Estimated by a model fitted to DFT

- 2H-MoS2 [P63/mmc], Al on Mo's site next to Al on Mo's site: ML-estimated hybrid DFT (HSE06) complex binding energy for Al$_{\mathrm{Mo}}^{-}$ + Al$_{\mathrm{Mo}}^{-}$ + h⁺ → (Al$_{\mathrm{Mo}}$–Al$_{\mathrm{Mo}}$)$^{-}$ (positive means attraction) 0.24 eV
- β-Ga$_{2}$O$_{3}$, Be replacing Ga next to a native O interstitial (Be$_{\mathrm{Ga}}$–O$_{\mathrm{i}}$): estimated hybrid DFT (HSE06) complex binding energy for Be$_{\mathrm{Ga}}^{-}$ + O$_{\mathrm{i}}^{+}$ → (Be$_{\mathrm{Ga}}$–O$_{\mathrm{i}}$)$^{0}$ (positive means attraction) 1.32 eV
- m-HfO$_{2}$, Lu replacing Hf next to Mg replacing Hf (LuHf–MgHf): ML-estimated hybrid DFT (HSE06) complex binding energy for Lu$_{\mathrm{Hf}}^{-}$ + Mg$_{\mathrm{Hf}}^{0}$ → (Lu$_{\mathrm{Hf}}$–Mg$_{\mathrm{Hf}}$)$^{-}$ (positive means attraction) 0.4 eV
- monoclinic ZrO2 [P21/c], Ga on O's site next to Ta on Zr's site: surrogate hybrid DFT (HSE06) complex binding energy for Ga$_{\mathrm{O}}^{2-}$ + Ta$_{\mathrm{Zr}}^{0}$ → (Ga$_{\mathrm{O}}$–Ta$_{\mathrm{Zr}}$)$^{2-}$ (positive means attraction) 0.77 eV
- wurtzite GaN [P63mc], Al on Ga's site next to Ti on Ga's site: ML-estimated hybrid DFT (HSE06) complex binding energy for n-type limit, E$_{F}$ = E$_{c}$ (positive means attraction) 0.01 eV
- rutile (O$_{2}$Ti), Se replacing O next to interstitial F (Se$_{\mathrm{O}}$–F$_{\mathrm{i}}$): ML-hybrid DFT (HSE06) complex binding energy for Se$_{\mathrm{O}}^{0}$ + F$_{\mathrm{i}}^{-}$ → (Se$_{\mathrm{O}}$–F$_{\mathrm{i}}$)$^{-}$ (positive means attraction) 0.17 eV
- 2H-AlN, La replacing Al next to interstitial H (La$_{\mathrm{Al}}$–H$_{\mathrm{i}}$): estimated hybrid DFT (HSE06) complex binding energy for La$_{\mathrm{Al}}^{0}$ + H$_{\mathrm{i}}^{-}$ → (La$_{\mathrm{Al}}$–H$_{\mathrm{i}}$)$^{-}$ (positive means attraction) 0.34 eV
- quartz-type GeO$_{2}$, Te replacing O next to interstitial F (Te$_{\mathrm{O}}$–F$_{\mathrm{i}}$): surrogate hybrid DFT (HSE06) complex binding energy for neutral defects (positive means attraction) 1.81 eV
- α-Al$_{2}$O$_{3}$, Cu replacing Al next to Sr replacing Al (CuAl–SrAl): ML-estimated hybrid DFT (HSE06) complex binding energy for neutral defects (positive means attraction) 1.13 eV
- cubic AsB [F$\bar{4}$3m, cubic], F replacing As next to Sc replacing B (FAs–ScB): ML-predicted hybrid DFT (HSE06) complex binding energy for F$_{\mathrm{As}}^{-}$ + Sc$_{\mathrm{B}}^{0}$ → (F$_{\mathrm{As}}$–Sc$_{\mathrm{B}}$)$^{-}$ (positive means attraction) 2.06 eV
- cubic InP [F$\bar{4}$3m, cubic], Ti replacing In next to interstitial Cr (Ti$_{\mathrm{In}}$–Cr$_{\mathrm{i}}$): ML-estimated hybrid DFT (HSE06) complex binding energy for p-type limit, E$_{F}$ = E$_{v}$ (positive means attraction) -0.5 eV
- B3 AlAs, interstitial K next to interstitial vanadium: ML-estimated hybrid DFT (HSE06) complex binding energy for K$_{\mathrm{i}}^{+}$ + vanadium$_{\mathrm{i}}^{+}$ → (K$_{\mathrm{i}}$–vanadium$_{\mathrm{i}}$)$^{2+}$ (positive means attraction) -0.09 eV